Estimated by a model fitted to DFT

orthorhombic YAlO3(001) with a hexagonal ThIr5(10-10) overlayer by ML-predicted r2SCAN+rVV10 (remark: this method failed a lab check: work of separation) -> interface separation energy 2.32 J/m^2
rhombohedral Y6WO12(10-11) with a tetragonal Ag2BaGeS4(110) overlayer by ML-predicted r2SCAN+rVV10 -> interface separation energy 1.55 J/m^2
rhombohedral Ti5Al2C3(0001) with a trigonal HfTe2(0001) overlayer by ML-predicted r2SCAN+rVV10 -> interface separation energy 1.89 J/m^2
hexagonal MnTe(10-12) with a cubic LuMg(110) overlayer by ML-predicted r2SCAN+rVV10 (remark: this method failed a lab check: work of separation) -> interface separation energy 1.6 J/m^2
cubic HfRu(100) with a cubic MgAu(110) overlayer by ML-predicted r2SCAN+rVV10 -> interface separation energy 3.03 J/m^2
I41/amd Zr9S2(001) on P-62m Pt2Ge(10-10) by ML-predicted r2SCAN+rVV10 -> interface separation energy 4.84 J/m^2
Cmc21 Si2N2O(110) on I-43d Sc4C3(100) by ML-predicted r2SCAN+rVV10 -> interface separation energy 3.02 J/m^2
Fm-3m ZrB12(100) on P-62m TaN(10-10) by ML-predicted r2SCAN+rVV10 -> interface separation energy 4.17 J/m^2
cubic DyNiSb(110) with a cubic HoN(100) overlayer by ML-predicted r2SCAN+rVV10 -> interface separation energy 1.24 J/m^2
hexagonal Pt2Si3(0001) with a cubic HoRh(100) overlayer by ML-predicted r2SCAN+rVV10 -> interface separation energy 4.34 J/m^2
hexagonal Zn(0001) with a cubic ZrIr3(100) overlayer by ML-predicted r2SCAN+rVV10 -> interface separation energy 3.85 J/m^2
Pm-3m LaPd3(100) on P63/mmc Ru(0001) by ML-predicted r2SCAN+rVV10 -> interface separation energy 3.66 J/m^2